These calculated values have been blurred a little, so none is exact.

The short answer is that the approximate HSE metastable transition level below conduction band (0/-1) for an O atom occupying a C lattice site adjacent to a H interstitial defect (O<sub>C</sub>–H<sub>i</sub>) in 4H-silicon carbide is about 0.62 eV.
The approximate HSE number for the metastable transition level below conduction band (-1/-2) of a P atom occupying a Si lattice site adjacent to a F interstitial defect (P<sub>Si</sub>–F<sub>i</sub>) in quartz (silica) (P3<sub>2</sub>21) (remark: the host may rearrange around P_Si–F_i(-2)) is about 1.8 eV.
The segregation energy (from the interior of Si) obtained with approximate r²SCAN for the Si<sub>0.5</sub>Ge<sub>0.5</sub>/Si(001) heterojunction with Bi on an interfacial Ge or Si site (1.69×10¹⁴ per cm²) (remark: the alloy is an ordered stand-in) is about 0.0 eV.
Property: migration barrier (along [0 0 1]); system: P interstitial migration in titanium dioxide (TiO<sub>2</sub>) (P4<sub>2</sub>/mnm, rutile, 5+ charge state) (remark: In r2SCAN a form with the displaced host atom further from the guest, or the host further rearranged, lies up to 0.5 eV below the lowest compact form); approximate r²SCAN value: about 0.2 eV.
When H_i at the InAs/GaSb(001) heterointerface (1.33×10¹⁴ per cm²) is treated with approximate HSE, the segregation energy (from the interior of InAs) is about 0.01 eV.
The value we adopt for the approximate HSE binding energy (positive if they attract) (between neutral defects) of an As substitutional adjacent to a single vacancy (AsSi–VSi) in c-silicon is about 1.8 eV.
When Ga for Si in plane 2 (site 4, with 2 Ti and 4 Si as neighbours) at a contact of amorphous Ti0.50Si0.50 on Si, sample 1 is treated with approximate r2SCAN (VASP, relaxed), the shift of the electron barrier is about -0.06 eV.
Within approximate HSE, the binding energy (positive if they attract) (between neutral defects) for an Al atom occupying a Zn lattice site adjacent to a vacant Ga site (AlZn–VGa) in IGZO (InGaZnO<sub>4</sub>) (P2/m, an ordered alloy) (remark: Al_Zn–v_Ga can rearrange into a lower defect; the host may rearrange around v_Ga(0); v_Ga can rearrange into a lower defect) comes to 2.3 eV.
Entry for a Sc atom occupying a Ga lattice site adjacent to a vacant N site (ScGa–VN) in alpha-gallium nitride: approximate HSE binding energy (positive if they attract) (between neutral defects) = about 1.0 eV.
At the approximate HSE level, the migration barrier (in all three dimensions) for vanadium interstitial migration in gallium phosphide (GaP) (F-43m, zinc-blende, neutral charge state, unpaired electrons: 5) is about 0.2 eV.
